ML estimates for possibly hypothetical materials:

ML-r²SCAN run on Ta (Im-3m), dilute Mn solute finished: enthalpy of dissolution of the solute from its elemental form = 0.27 eV
ML-r2SCAN+rVV10 run on NaLaMgTeO6 (P2_1) finished: enthalpy of formation = -2.51 eV atom⁻¹
ML-r2SCAN+rVV10 run on MgIn2GeN4 (I-42m) finished: Tr(κL)/3 of the isotopically pure material at 300 K (BTE, r2SCAN functional) = 57 W/m-K
ML-r2SCAN+rVV10 with HSE06 band edges run on Zn(0001) on CdF2(111) (fluorite structure) finished: n-type SBH = 0.28 eV
ML-r2SCAN+rVV10 run on cesium rubidium oxide (CsRb7O4) (I-4m2) finished: hole eff. mass = 4.6 m_e
ML-r2SCAN+U run on SrVSbO6 (P-31c), at 300 K finished: lattice thermal conductivity κ_pure of isotopically pure material = 4.0 W/m-K
ML-r²SCAN run on intermetallic La4Zn3Ga (R-3m), neutral gallium vacancy, Ga-rich finished: defect formation enthalpy ΔHf = 1.52 eV
ML-r²SCAN run on Gd2CuInS5 (Pnma) (remark: without LO-TO splitting) finished: highest phonon wavenumber at q = 0 (without LO–TO splitting) = 347 1/cm
ML-r2SCAN+rVV10 with HSE06 band edges run on Ca2Sn(001) grown on AlSb(110) finished: VBM of Ca2Sn relative to AlSb = 0.82 eV
ML-r²SCAN run on strontium lanthanum nitride (SrLaN4) (C2) finished: incompressibility = 84 GPa
ML-HSE06 on a learned potential's paths run on Ca2SiO4 (Pbcm), Ca migration by the vacancy mechanism, charge: 2, path: the easiest finished: migration barrier = 0.91 eV
ML-HSE06 run on strontium yttrium sulfide (SrY2S4) (Cmcm), hydrogen interstitial (remark: further charges may be stable) finished: (0/+1) defect level above the top of the valence band = 2.19 eV
ML-r2SCAN+rVV10 run on Na4Hf3Mg3CrPdO15 (C2) finished: enthalpy of formation = -2.71 eV atom⁻¹
ML-r2SCAN+rVV10 run on amorphous La-Al-Hf-Sc-O (cation ratio La:Al:Hf:Sc = 60:20:15:5) (remark: a learned potential made the glass) finished: modulus of elasticity in tension = 94 GPa
ML-r2SCAN+rVV10 run on Ag(111) on an YF3(010) substrate (remark: this method failed a lab check) finished: work of separation (WoS) = 0.37 J m-2
ML-r2SCAN with HSE06's shift run on amorphous B43Bi40Al17 oxide (remark: a learned potential made the glass; this method failed a lab check) finished: predicted Tauc gap = 3.98 eV
ML-r²SCAN run on Ir (Fm-3m), Ti at infinite dilution finished: enthalpy of dissolution of the solute from its elemental form = -2.86 eV
ML-HSE06 run on rubidium palladium bromide (Rb2PdBr4) (P4/mmm) finished: high-frequency relative permittivity = 2.85
ML-PBEsol run on intermetallic Ba3Cu3Zn2 (R-3m) finished: electrical resistivity at 300 K = 67 micro-ohm cm
ML-HSE06 run on NaLiSi3Ge3O13 (C2/m), interstitial O (remark: further charges may be stable) finished: (0/+1) defect level above the top of the valence band = 1.60 eV
ML-r2SCAN with HSE06's shift run on amorphous Si70Hf30 oxynitride with 71% N (remark: a learned potential made the glass; this method failed a lab check) finished: predicted Tauc gap = 3.83 eV
ML-r2SCAN with HSE06's shift run on amorphous aluminum-indium-silicon-tellurium (16 at.% Al, 14 at.% In, 34 at.% Si and 36 at.% Te) (remark: a learned potential made the glass; this method failed a lab check) finished: predicted Tauc gap = 0.96 eV
ML-r2SCAN+rVV10 with HSE06 band edges run on SiC(100) (F-43m) grown on NaYS2(10-14) finished: VBM of SiC relative to NaYS2 = 0.91 eV
an ML model of a dielectric-dependent hybrid+SOC run on LaGaO3/CaSnO3 on Na0.5Ag0.5SbO3(001) (remark: this method failed a lab check) finished: CBM of CaSnO3 relative to LaGaO3 = -1.26 eV
ML-r²SCAN run on intermetallic TiCo7 (Fm-3m), (100) facet finished: surface energy σ = 2.51 J m-2
ML-r2SCAN+U run on CrSO4·5H2O (P-1) finished: enthalpy of formation = -1.31 eV atom⁻¹
ML-HSE06 run on scandium gallium telluride (Sc5GaTe4) (Cmcm) finished: predicted Eg = 0.00 eV
ML-r2SCAN with HSE06 band edges run on Aurivillius-phase SrBi2Nb2O9 (Cmc2_1), nickel dopant on a niobium site (remark: further charges may be stable) finished: (0/+1) defect level above the top of the valence band = 0.86 eV
ML-r2SCAN+rVV10 run on C18H20N6O10 (C2) finished: hole eff. mass = 9.4 m_e
ML-r2SCAN+rVV10 with HSE06 band edges run on Ba2Nb5O9(001) on CaMg2Bi2(0001) (remark: this method failed a lab check) finished: n-type SBH = 0.96 eV
ML-r²SCAN run on Ba5Al5Bi (P-6m2) finished: bare plasma frequency ωpl = 1.23 eV
ML-r²SCAN run on crystalline Mo3W on an amorphous ZrO2 substrate (remark: a learned potential made the glass) finished: unrelaxed work of separation = 2.74 J m-2